Rough figures, taken from calculations and perturbed at random

{"formula": "monoclinic HfO2", "sg": "P21/c", "case": "C on O's site next to Zr on Hf's site", "xc": "approximate HSE06 hybrid DFT", "binding energy of the complex for C_O (q = -2) + Zr_Hf (q = 0) -> (C_O-Zr_Hf) (q = -2) (positive means attraction) [eV]": 0.24}